ML-r2SCAN predicts that ordered K$_{0.75}$Na$_{0.25}$Si in P2$_{1}$/c (for T = 300 K) has an isotopically pure lattice thermal conductivity of 0.51 W/(m K).
ML-r2SCAN+rVV10 predicts that BiSiS$_{3}$ in R$\bar{3}$ (for T = 300 K) has an isotopically pure lattice thermal conductivity of 3.10 W/(m K).
ML-r2SCAN+rVV10 predicts that SrGaAlS$_{4}$ in P4/nbm (for T = 300 K) has an isotopically pure lattice thermal conductivity of 4.5 W/(m K).
ML-r2SCAN predicts that InNb$_{3}$O$_{8}$ in P2$_{1}$/c has a mean lattice thermal conductivity with one isotope of each element at 300 K by the Boltzmann equation in r2SCAN of 1.48 W/(m K).
ML-r2SCAN+rVV10 predicts that Ba$_{6}$Zn$_{6}$ZrSe$_{14}$ in I4/mcm (for T = 300 K) has an isotopically pure lattice thermal conductivity of 0.76 W/(m K).
ML-r2SCAN predicts that YPaO$_{4}$ in R$\bar{3}$m (temperature: 300) has a mean lattice thermal conductivity with one isotope of each element at 300 K by the Boltzmann equation in r2SCAN of 10.1 W/(m K).
ML-r2SCAN gives CuNi(SeO$_{3}$)$_{2}$ in C2/m (for T = 300 K) an isotopically pure lattice thermal conductivity of 6.6 W/(m K).
ML-r2SCAN+rVV10 predicts that CaSn3S6 in P21/m (at 300 K) has an isotopically pure lattice thermal conductivity of 1.34 W/(m K).
ML-r2SCAN gives ScS2 in C2/m a mean lattice thermal conductivity with one isotope of each element at 300 K by the Boltzmann equation in r2SCAN of 8.4 W/(m K).
ML-r2SCAN+rVV10 gives Hg$_{2}$SiS$_{4}$ in I$\bar{4}$2m a mean lattice thermal conductivity with one isotope of each element at 300 K by the Boltzmann equation in r2SCAN of 0.70 W/(m K).
ML-r2SCAN+rVV10 predicts that Cd$_{2}$Si$_{2}$As$_{2}$PN in Pmma (temperature: 300) has a mean lattice thermal conductivity with one isotope of each element at 300 K by the Boltzmann equation in r2SCAN of 9.2 W/(m K).
ML-r2SCAN+U gives Be$_{2}$PdF$_{6}$ in P$\bar{3}$1m (for T = 300 K) an isotopically pure lattice thermal conductivity of 8.5 W/(m K).
ML-r2SCAN gives CdZnCl4 in I41cd (temperature: 300) a mean lattice thermal conductivity with one isotope of each element at 300 K by the Boltzmann equation in r2SCAN of 0.43 W/(m K).
ML-r2SCAN+U gives K$_{2}$Ni$_{3}$Cl$_{8}$ in R$\bar{3}$m (for T = 300 K) an isotopically pure lattice thermal conductivity of 2.07 W/(m K).
ML-r2SCAN predicts that Mn$_{2}$Ir(CN)$_{6}$ in P$\bar{3}$1m (for T = 300 K) has an isotopically pure lattice thermal conductivity of 2.56 W/(m K).
ML-r2SCAN gives ScGaO$_{3}$ in Pnma a mean lattice thermal conductivity with one isotope of each element at 300 K by the Boltzmann equation in r2SCAN of 5.3 W/(m K).